Surrogate-model predictions

Pnma PdGe (101) on a Fm-3m Mg2Sn (111) substrate; ML-predicted r2SCAN+rVV10 (remark: this method failed a lab check: work of separation); ideal work of separation (W_sep) 1.6 J/m^2
P4/nmm PbBrF (001) on a Fd-3m Si (110) substrate; ML-predicted r2SCAN+rVV10; ideal work of separation (W_sep) 0.4 J/m^2